| Crystal | Space group | System | Functional | Migration barrier [eV] |
|---|---|---|---|---|
| triclinic Bi₉Pd₆N | P1 | migration of the N vacancy, path: the easiest | ML-r2SCAN on a learned potential's paths | 1.87 |
| monoclinic LaYO₃ | Cm | migration of the O vacancy, ion charge: -2, path: the easiest | ML-HSE06 on a learned potential's paths | 0.62 |
| BaK2P2 | P21/m | Ba migration by the vacancy mechanism, charge: 2, path: the easiest | ML-HSE06 on a learned potential's paths | 0.88 |
| K2Y2UTe6 | C2/m | Y migration by the interstitial mechanism, charge: 1, path: the easiest | ML-HSE06 on a learned potential's paths | 1.32 |